Estimated by a model fitted to DFT

film of tetragonal CoPt(001) on cubic trinickel silicide (110) by ML-predicted r2SCAN+rVV10 => work of separation 4.34 J/m2
film of hexagonal titanium silicon carbide (0001) on tetragonal germanium dioxide (101) by ML-predicted r2SCAN+rVV10 (remark: this method failed a lab check: work of separation) => work of separation 5.72 J/m2
film of cubic MgCu2(110) on orthorhombic dicobalt silicide (100) by ML-predicted r2SCAN+rVV10 => work of separation 3.92 J/m2
Ni(111) on HfO2(100) (polar orthorhombic hafnia structure) by ML-predicted r2SCAN+rVV10 (remark: this method failed a lab check: a work of adhesion's change between two substrates) => work of separation 1.48 J/m2
film of cubic sodium selenide (111) on tetragonal lanthanum oxyfluoride (100) by ML-predicted r2SCAN+rVV10 => work of separation 0.81 J/m2
Pm-3m YMg(110) on P-3m1 Sb2Te(0001) by ML-predicted r2SCAN+rVV10 => work of separation 1.56 J/m2
film of cubic terbium arsenide (100) on orthorhombic beryllium aluminate (010) by ML-predicted r2SCAN+rVV10 (remark: this method failed a lab check: work of separation) => work of separation 1.09 J/m2
film of rhombohedral bismuth(0001) on hexagonal PtSn(10-11) by ML-predicted r2SCAN+rVV10 => work of separation 1.24 J/m2
Pm-3m PdCu3(100) on Pna21 CdP2(100) by ML-predicted r2SCAN+rVV10 (remark: this method failed a lab check: work of separation) => work of separation 2.01 J/m2
I41/amd Sn(100) on P-6m2 MoP(10-10) by ML-predicted r2SCAN+rVV10 => work of separation 1.37 J/m2
R-3 Pd20Te7(01-12) on I4/mmm Pt2Si(100) by ML-predicted r2SCAN+rVV10 => work of separation 2.58 J/m2
film of rhombohedral molybdenum disulfide (0001) on monoclinic zinc metasilicate (100) by ML-predicted r2SCAN+rVV10 => work of separation 0.5 J/m2
film of cubic Nb3Te(111) on tetragonal ditungsten boride (101) by ML-predicted r2SCAN+rVV10 => work of separation 4.95 J/m2
P-31m Ta2N(0001) on Pnma BaCO3(100) by ML-predicted r2SCAN+rVV10 (remark: this method failed a lab check: work of separation) => work of separation 1.45 J/m2
Fm-3m LiI(100) on Fm-3m NaCl(100) by ML-predicted r2SCAN+rVV10 => work of separation 0.23 J/m2
Pnma TcP3(100) on C2/m MnPS3(001) by ML-predicted r2SCAN+rVV10 => work of separation 0.33 J/m2
film of orthorhombic Cd2GeAs4(100) on rhombohedral yttrium iodide (0001) by ML-predicted r2SCAN+rVV10 => work of separation 0.22 J/m2
film of orthorhombic FeAl6(001) on cubic zirconium nitride (100) by ML-predicted r2SCAN+rVV10 => work of separation 1.84 J/m2
film of orthorhombic scandium digermanide (010) on cubic cesium(100) by ML-predicted r2SCAN+rVV10 => work of separation 1.12 J/m2
film of silica(001) [P41212] on monoclinic bismuth vanadate (010) by ML-predicted r2SCAN+rVV10 => work of separation 2.25 J/m2
titanium aluminide (101)/hafnium disilicide (111) (C49 type) by ML-predicted r2SCAN+rVV10 (remark: this method has passed no lab check, and failed one on pairs that react) => work of separation 3.2 J/m2
film of cubic thorium monoselenide (100) on tetragonal CZTSe(100) by ML-predicted r2SCAN+rVV10 (remark: this method failed a lab check: work of separation) => work of separation 1.29 J/m2
Fm-3m HfC(100) on Fm-3m Rh(100) by ML-predicted r2SCAN+rVV10 => work of separation 3.86 J/m2
film of cubic titanium carbide (100) on cubic TmAu(111) by ML-predicted r2SCAN+rVV10 => work of separation 2.23 J/m2